Surrogate-model predictions

Crystal  Method  Remark  W_sep [J m-2]
Ir2P(110) with a ZrTe3(10-1) overlayer  ML-r²SCAN+rVV10  -  1.86
Im-3m Mo(110) on P63mc CdSe(10-10)  ML-r²SCAN+rVV10  this method failed a lab check: work of separation  1.89
PtSi(100) with a PrMg2(111) overlayer  ML-r²SCAN+rVV10  -  3.23
BaSrTi2O6(100) [perovskite (110)] with a MgPd(110) overlayer  ML-r²SCAN+rVV10  this method failed a lab check: work of separation  1.52
CsPbF3(110) with a NbTe4(110) overlayer  ML-r²SCAN+rVV10  this method failed a lab check: work of separation  0.24
CaMg2Sb2(0001) with a PtIn2(111) overlayer  ML-r²SCAN+rVV10  this method failed a lab check: work of separation  1.49
PdHg(111) with a LaZn(110) overlayer  ML-r²SCAN+rVV10  -  2.75
Fm-3m ZrO2(111) on Cmcm KCuO2(110)  ML-r²SCAN+rVV10  -  0.33
Li(110)/rock salt-structured LiCl(110) stack  ML-r²SCAN+rVV10  this method failed a lab check: a work of adhesion's change between two substrates  0.54
Zr2InN(10-10) with a Cr3C(001) overlayer  ML-r²SCAN+rVV10  -  2.95
Si3Ge(110) [diamond structure (100)] with a Cu2CdGeSe4(001) overlayer  ML-r²SCAN+rVV10  -  1.62
Cu(111)/FeB-structured TiB(210) stack  ML-r²SCAN+rVV10  this method has passed no lab check, and failed one on pairs that react  3.39
Pm-3n Mo3Si(111) on Pnma ZrGe(001)  ML-r²SCAN+rVV10  -  3.52
Im-3m Nb(100) on Fm-3m TbAs(100)  ML-r²SCAN+rVV10  -  2.4
MgGeP2(001) with a TaC(100) overlayer  ML-r²SCAN+rVV10  this method failed a lab check: work of separation  1.33
Li(110)/ZrO2(001) (tetragonal zirconia type) stack  ML-r²SCAN+rVV10  this method failed a lab check: a work of adhesion's change between two substrates  1.42
AlP(100) with a Pd7Se2(001) overlayer  ML-r²SCAN+rVV10  this method failed a lab check: work of separation  3.12
Gd3BiO3(100) with a HfMo2(100) overlayer  ML-r²SCAN+rVV10  this method failed a lab check: work of separation  2.92
RbI(110) with an InSe(0001) (P-6m2) overlayer  ML-r²SCAN+rVV10  -  0.18
FeNi3(111) with a LiTl(111) overlayer  ML-r²SCAN+rVV10  -  2.24
CuGaSe2(101) with a CaMg2N2(10-11) overlayer  ML-r²SCAN+rVV10  -  0.92
c-BN(110) with a TiPtSn(110) overlayer  ML-r²SCAN+rVV10  -  1.44
Si(110) with an YB2(10-11) overlayer  ML-r²SCAN+rVV10  this method failed a lab check: work of separation  2.81
Si(100) with a Fe(110) overlayer  ML-r²SCAN+rVV10  this method failed a lab check: work of separation  3.39
rhombohedral LaAlO3(01-12) with a MgS(100) overlayer  ML-r²SCAN+rVV10  -  1.13
CdP2(010) with a NiSi3P4(100) overlayer  ML-r²SCAN+rVV10  -  1.26
Ca2Nb2O7(110) with a CeO2(110) overlayer  ML-r²SCAN+rVV10  -  1.31
SrCaSn(100) with a tetragonal PbTiO3(100) overlayer  ML-r²SCAN+rVV10  -  1.33
CoSi(111) with a 1T'-MoTe2(001) overlayer  ML-r²SCAN+rVV10  -  1.92
BiI3(01-12) with a Ti3AlC2(0001) overlayer  ML-r²SCAN+rVV10  this method failed a lab check: work of separation  2.46
Ag2BaGeS4(110) with an InSe(0001) (P-6m2) overlayer  ML-r²SCAN+rVV10  -  0.35
F-43m SiC(110) on F-43m HfPdSn(100)  ML-r²SCAN+rVV10  -  2.4